Values estimated by a neural network for materials that may not exist.

[ML-r2SCAN+rVV10 with HSE06 band edges] P63mc InN(0001)A on Ia-3 Sc2O3(100): valence offset (film less substrate) = 2.00 eV
[ML-r2SCAN+rVV10 with HSE06 band edges] NdB3O6(10-1)/Sr2TiO4(001) (remark: 4f levels left out): valence offset (film less substrate) = -1.11 eV
[ML-r2SCAN+rVV10 with HSE06 band edges] MgF2(100)/YN(100): valence offset (film less substrate) = -6.91 eV
[ML-r2SCAN+rVV10 with HSE06 band edges] P6/mmm Li3N(10-10) on Pbca HfO2(010): valence offset (film less substrate) = 2.87 eV